Machine-learning estimates for possibly hypothetical materials (not first-principles results)

Within ML-r2SCAN+rVV10, tetragonal BiSnZn$_2$ [P4mm] is found to have a v$_F$,rms of 12.3 ×10⁵ m/s.